A fitted model's guesses (not first-principles results):

When Al0.8125In0.1875Sb/ZnTe0.875Se0.125 on GaSb(001) is calculated with ML-HSE06 with spin–orbit coupling (remark: this method failed a lab check), the conduction band offset Ec(ZnSe0.125Te0.875) − Ec(In0.1875Al0.8125Sb) is -0.09 eV.
When CaPd2Au in R-3m is calculated with ML-DFT (r2SCAN), the free-carrier plasma frequency is 3.88 eV.
When a dilute Sb impurity in Mn (elemental manganese) in I-43m is calculated with ML-DFT (r2SCAN), the enthalpy of dissolution of the solute from its elemental form is -0.29 eV.
When Y4Ni3Sn(010) surface in Pmm2 is calculated with ML-DFT (r2SCAN), the surface energy is 1.08 J/m^2.
We ran ML-DFT (r2SCAN) on Be3Mo on amorphous HfO2 (remark: a learned potential made the glass) and found that its work of separation W_sep without relaxation is 3.28 J/m^2.
When melt-quenched amorphous As0.47Se0.39In0.14 is calculated with ML-DFT (r2SCAN) (remark: a learned potential made the glass), the total dielectric constant (electronic + ionic) is 16.4.
We ran ML-hybrid DFT (HSE06) on Sr2CuAs in R-3m and found that its estimated band gap Eg is 1.03 eV.
We ran ML-r2SCAN with hybrid band edges on an a-Ca2La2O5 gate dielectric on InAs (remark: a learned potential made the glass; this method failed a lab check) and found that its conduction band offset Ec(Ca2La2O5) − Ec(InAs) is 3.09 eV.
When BeGa3(NO2)4(NO3)16 in P1 is calculated with ML-r2SCAN+rVV10, the elastic shear modulus is 8.1 GPa.
We ran ML-HSEsol on Ca2Al12Ga3Sb15P4 in Pc and found that its static εr is 13.2.
When Na3Ta2Ag3Te4S4 in P-1 is calculated with ML-hybrid DFT (HSE06), the high-frequency dielectric constant ε∞ is 4.99.
We ran ML-r2SCAN+U and HSE06 on Ba2NbVO6 in I4/mmm and found that its high-frequency dielectric constant ε∞ is 5.07.
We ran ML-DFT (r2SCAN) on a dilute Ga impurity in Pt (platinum) in Fm-3m and found that its enthalpy of dissolution of the solute from its elemental form is -1.84 eV.
When MgMoF6 in R-3 is calculated with ML-r2SCAN+U, the electron effective mass m* is 25.5 m0.
We ran ML-r2SCAN with HSE06 band edges on O on F's site in Ra3GaF9 in Pnma (remark: further charges may be stable) and found that its charge-state transition level (−/0) referenced to the VBM is 3.37 eV.
When MgFePd4Ga2 in P4/mmm is calculated with ML-DFT (r2SCAN), the free-carrier plasma frequency is 5.30 eV.